A machine-learned model estimated all of the following values to approximate the stated functional; they are not calculations or measurements. Some random noise has been added.

Checked the ML-HSE06 defect binding energy (pair and separate parts all uncharged, positive means bound) for N occupying one Ge site and a substitutional F atom in adjacent positions in the Ge lattice and got 1.9 eV.
Checked the ML-HSE06 pairwise binding energy for the first-neighbour pair formed by Cd substituting for Ge and one Ni atom in an interstitial position in Ge (Fd-3m) (remark: all defects neutral) and got 1.3 eV.
Applied to substitutional Re on the Ge site adjacent to substitutional Y on the Ge site in SiGe, ordered as zinc blende (the real alloy is random), ML-HSE06 gives the pair binding energy (neutral charge states, negative if unbound) as 0.9 eV.
For a single Si2Se2V defect in Ge (Fd-3m) (remark: all defects neutral), the ML-HSE06 total binding energy is 4.3 eV.
What does ML-HSE06 give for the association energy (energy released on pairing, with all species neutral) of one Au atom in place of a host Ge atom and a single Pd interstitial side by side in SiGe (F-43m)? 1.1 eV.
[ML-HSE06] The neutral complex binding energy for one Zr atom in place of a host Si atom and Pd substituting for Si side by side in SiGe is 1.2 eV.
Modelling S occupying one Ge site paired with F on the Ge sublattice at nearest-neighbour distance in Ge (Fd-3m) with ML-HSE06, one finds that the neutral-pair binding energy (positive when the pair is more stable than its separate neutral parts) is 2.2 eV.
In ML-HSE06, the trapping energy (energy released when the neutral cluster binds one more neutral interstitial) associated with the C_i defect added to a single In3V defect in Si is 3.50 eV.
If ML-HSE06 is used for germanium containing a single Nb interstitial attached to a complex of one vacancy and two Zn on adjoining lattice sites, the resulting trap binding energy (last interstitial only, all species neutral, positive if trapped) is 1.96 eV.
[ML-HSE06] The sequential binding energy (energy with which the preformed neutral cluster holds one further neutral interstitial) for interstitial Zr added to the Al2V complex in silicon is 2.2 eV.
With ML-HSE06, the association energy (energy released on pairing, with all species neutral) for the first-neighbour pair formed by vanadium substituting for Ge and the Ag_i defect in SiGe (F-43m) is 1.5 eV.
For the C_i defect attached to a dopant-vacancy complex of composition ZnV in Si, ML-HSE06 gives the sequential binding energy (energy with which the preformed neutral cluster holds one further neutral interstitial) as about 5.4 eV.
According to ML-HSE06, the stepwise interstitial binding energy for one Ni atom in an interstitial position bound to the vacancy-centred Ge4V cluster in silicon (remark: all defects neutral) equals about 3.37 eV.
